an ML model of a learned potential predicts that amorphous Ga95Ti5 oxynitride with 14% N has a density ρ of 4.34 g/cm3.
an ML model of a learned potential gives GeSiSe glass (atomic ratio Ge:Si:Se = 15:17:68) a density ρ of 3.41 g/cm3.
an ML model of a learned potential predicts that amorphous Ge33Si15Ga12S40 has a density ρ of 3.32 g/cm3.
an ML model of a learned potential predicts that SbTeSe glass (atomic ratio Sb:Te:Se = 9:37:54) has a density ρ of 5.10 g/cm3.
an ML model of a learned potential predicts that amorphous Ge64Sb11Se25 has a density ρ of 4.93 g/cm3.
an ML model of a learned potential predicts that GeAsSe glass (atomic ratio Ge:As:Se = 4:47:49) has a density ρ of 4.25 g/cm3.
an ML model of a learned potential predicts that AsSe glass (atomic ratio As:Se = 22:78) has a density ρ of 4.18 g/cm3.
an ML model of a learned potential predicts that amorphous Sb72Ta24Al4 oxynitride with 26% N has a density ρ of 5.71 g/cm3.